According to ML-DFT-r2SCAN, monoclinic BiSc<sub>6</sub>As<sub>2</sub>Te<sub>3</sub> (space group C2/m) has a shear modulus of 45.6 GPa.
At the ML-DFT-r2SCAN level, monoclinic Pt<sub>2</sub>SrBaO<sub>6</sub> (space group P2<sub>1</sub>/c) (remark: without LO-TO splitting) shows a highest zone-center phonon frequency of 657 cm⁻¹.
At the ML-DFT-r2SCAN level, non-crystalline silicon aluminum scandium oxynitride (Si<sub>0.4</sub>Al<sub>0.31</sub>Sc<sub>0.29</sub>O<sub>1.528</sub>N<sub>0.115</sub>) (remark: a learned potential made the glass) shows a formation energy of -3.05 eV/atom.
According to ML-DFT-r2SCAN, non-crystalline silicon magnesium oxynitride (Si<sub>0.78</sub>Mg<sub>0.22</sub>O<sub>0.89</sub>N<sub>0.593</sub>) (remark: a learned potential made the glass) has a formation energy of -2.10 eV/atom.
At the ML-DFT-r2SCAN level, hexagonal DyCsS<sub>2</sub> (space group P6<sub>3</sub>/mmc) shows a mean lattice thermal conductivity with one isotope of each element at 300 K by the Boltzmann equation in r2SCAN of 3.7 W/(m K).
At the ML-r²SCAN+rVV10 with HSE06 band edges level, interstitial H in ScPSe3S (space group P-1) (in the growth that favours it most) (remark: further charges may be stable) shows a formation energy with Fermi level in mid gap of 1.22 eV.
At the ML-DFT-r2SCAN level, largely disordered TiAg/ZrO<sub>2</sub> (remark: a learned potential made the glass) shows a unrelaxed work of separation of 3.18 J/m².
At the ML-r²SCAN+U, with HSE06's ε∞ level, Ba2V2TeO10 (space group Pbca) shows a static dielectric constant of 13.0.
According to ML-r²SCAN+rVV10, hexagonal tricesium arsenide (Cs<sub>3</sub>As) (space group P6<sub>3</sub>/mmc) has a mean electron effective mass of 0.232 electron masses.
At the ML-DFT-r2SCAN level, Zn4Co5NiPd (space group Cmmm) shows a bulk modulus of 164 GPa.
According to ML-DFT-r2SCAN, orthorhombic VYB<sub>4</sub>S<sub>5</sub> (space group Pnma) has a hole mass of 1.93 m_e.
According to ML-r²SCAN+rVV10, the neutral V<sub>Se</sub> defect in rhombohedral LaCa<sub>3</sub>AsTe<sub>2</sub>Se (space group R3m) (Se-rich) has a formation energy of 5.20 eV.
At the ML-r²SCAN+rVV10 level, P6<sub>3</sub>/mmc Sr (0001) on R-3m CaUO<sub>4</sub> (01-12) (remark: this method failed a lab check) shows a work of separation of 1.90 J/m².
According to ML-HSE06 + spin-orbit coupling, the interface of InPSb (Sb fraction 0.125) with InAlP (In fraction 0.625) on InP(110) (remark: this method failed a lab check) has an electron barrier from the first layer into the second of 0.39 eV.
At the ML-GW (G0W0 from r²SCAN) level, tetragonal strontium chloride fluoride (SrClF) (space group P4/nmm) shows an estimated band gap of 9.13 eV.
At the ML-DFT-HSE06 level, Ta on N's site in Zr3O3N2 (space group Cm) (remark: further charges may be stable) shows a transition level above valence band (+1/0) of 3.28 eV.